# Output of a DFT surrogate for real and hypothetical materials (not simulated directly)

Task: estimate the ML-r²SCAN+U+rVV10 and HSE06 result for monoclinic AsBaPd<sub>2</sub>S<sub>7</sub>Th (#5).
Answer: electronic part of the relative permittivity (ε<sub>el</sub>) 6.62

Task: estimate the ML-HSE06, on the structure from r²SCAN result for praseodymium zirconate pyrochlore.
Answer: electronic part of the relative permittivity (ε<sub>el</sub>) 4.15

Task: estimate the ML-HSE06 result for tetragonal BeCd<sub>2</sub>Mg<sub>4</sub>Te<sub>8</sub>Zn (#121).
Answer: electronic part of the relative permittivity (ε<sub>el</sub>) 6.01

Task: estimate the ML-HSE06, on the structure from r²SCAN+U result for monoclinic CdGa<sub>2</sub>O<sub>8</sub>Sn<sub>2</sub> (#12).
Answer: electronic part of the relative permittivity (ε<sub>el</sub>) 3.61

Task: estimate the ML-HSE06 result for triclinic Hf<sub>15</sub>O<sub>32</sub>Sn (#1).
Answer: electronic part of the relative permittivity (ε<sub>el</sub>) 4.27

Q: What does ML-r²SCANh give for Nb2CuNi2O8 (Cm)?
A: The electronic part of the relative permittivity (ε<sub>el</sub>) is 4.85.

Q: What does ML-r2SCAN give for orthorhombic AlPrS<sub>3</sub> (#33)?
A: The electronic part of the relative permittivity (ε<sub>el</sub>) is 6.02.

Q: What does ML-r²SCAN+U and HSE06 give for triclinic Ba<sub>2</sub>LaMn<sub>2</sub>O<sub>9</sub>WZn (#2)?
A: The electronic part of the relative permittivity (ε<sub>el</sub>) is 4.61.